Estimates, from a fitted model

# ML-estimated bandgap [electronvolts]; ML-estimated formation enthalpy [eV per atom]; ML-estimated mean atomic volume [Å³/atom]
Na0.06Li0.94V2Cu3O6: 1.85 -1.77 11.30
Pr0.4Bi1.6O3: 2.56 -1.73 16.50
FeGa2.58Al0.42: 0.37 -0.22 15.75
SrHf0.2Ti0.8O3: 3.28 -3.50 12.21
Mg0.42FeCo0.58BO4: 1.98 -2.17 9.64
Tl3.92Na0.08PbS3: 0.98 -0.39 27.6
VLi0.87Na0.13I2O8: 2.55 -1.12 13.74
KAu0.9Ag0.1Se: 2.19 -0.75 29.1